Within ML-HSE06, a (10-2) slab of C₁₀H₈FNO₄ [P-1] (from the bulk band edges) is found to have a valence band maximum below the vacuum level of 6.51 eV.
A (100) slab of Ga₂HfO₅ [Cmcm] (from the bulk band edges) was studied in ML-r2SCAN, where its valence band maximum below the vacuum level equals 6.82 eV.